melt-quenched amorphous arsenic-tellurium-selenium-sulfur (17 at.% As, 47 at.% Te, 26 at.% Se and 10 at.% S) | ML-r2SCAN with HSE06's shift (remark: a learned potential made the glass; this method failed a lab check) | predicted E_Tauc 0.8 eV